Predictions of a model fitted to DFT for known or invented materials (not simulated directly).

Q: What does ML-r2SCAN+rVV10 give for the (001) Cs2P2S7Sm surface (C2) (remark: 4f levels left out)?
A: The estimated energy gap at the surface is 2.62 eV.

Task: estimate the ML-r2SCAN+rVV10 result for the (102) Ba3HgTe4 surface (I-42m).
Answer: estimated energy gap at the surface 1.32 eV

Task: estimate the ML-r²SCAN result for the (100) surface of Lu2Ru2O7 (Fd-3m).
Answer: estimated energy gap at the surface 0.06 eV

Q: What does ML-r²SCAN give for the (110) HgS surface (F-43m)?
A: The estimated energy gap at the surface is 0.00 eV.

Task: estimate the ML-r²SCAN result for the (0001) CrNaTe2 surface (P-3m1).
Answer: estimated energy gap at the surface 0.54 eV

Q: What does ML-r2SCAN+U give for the (001) Cd3InNiO6 surface (C2/c)?
A: The estimated energy gap at the surface is 0.32 eV.

Q: What does ML-r2SCAN+U give for the (12-32) surface of Zr3Sc2Fe7F32 (R3m)?
A: The estimated energy gap at the surface is 1.56 eV.

Q: What does ML-r²SCAN give for the (110) As2Cd2O7 surface (P-1)?
A: The estimated energy gap at the surface is 2.26 eV.

Q: What does ML-r²SCAN give for the (110) LaNbO3 surface (Pbcm)?
A: The estimated energy gap at the surface is 0.23 eV.

Task: estimate the ML-r²SCAN result for the (101) F7Na3Sr2 surface (I4/mmm).
Answer: estimated energy gap at the surface 6.00 eV

Task: estimate the ML-r²SCAN result for the (10-11) Ba6GaN5 surface (P6_3/mcm).
Answer: estimated energy gap at the surface 0.37 eV

Q: What does ML-r2SCAN+U give for the (01-1) surface of Ca2NiMoO6 (P-1)?
A: The estimated energy gap at the surface is 1.92 eV.

Task: estimate the ML-r2SCAN+U result for the (11-1) LiNiO8Rb5Si2 surface (C2/c).
Answer: estimated energy gap at the surface 2.23 eV

Task: estimate the ML-r2SCAN+U result for the (121) CoO3Ta surface (P2_1/m).
Answer: estimated energy gap at the surface 1.24 eV

Q: What does ML-r²SCAN give for the (130) CuRbS3U surface (Cmcm)?
A: The estimated energy gap at the surface is 0.21 eV.

Q: What does ML-r2SCAN+U give for the (101) surface of NiV2O6 (P42/mnm)?
A: The estimated energy gap at the surface is 0.94 eV.

Task: estimate the ML-r²SCAN result for the (010) Mo2O8SmTl surface (Pbcn) (remark: 4f levels left out).
Answer: estimated energy gap at the surface 3.51 eV

Q: What does ML-r²SCAN give for the (102) CdMg2S4Zn surface (I-42m)?
A: The estimated energy gap at the surface is 2.88 eV.

Task: estimate the ML-r²SCAN result for the (010) K2N4O12Pd surface (P2_1/c).
Answer: estimated energy gap at the surface 2.22 eV

Task: estimate the ML-r²SCAN result for the (210) MgSnTe surface (P2_13).
Answer: estimated energy gap at the surface 0.74 eV

Q: What does ML-r²SCAN give for the (001) O8SiSrV2 surface (P-1)?
A: The estimated energy gap at the surface is 3.03 eV.

Task: estimate the ML-r2SCAN+rVV10 result for the (100) surface of Cs3CdCl5 (I4/mcm).
Answer: estimated energy gap at the surface 4.08 eV

Q: What does ML-r2SCAN+U give for the (010) surface of CoMn(FeF4)2 (P21/m)?
A: The estimated energy gap at the surface is 2.00 eV.

Q: What does ML-r²SCAN give for the (10-2) surface of GaNbO4 (P2/c)?
A: The estimated energy gap at the surface is 3.38 eV.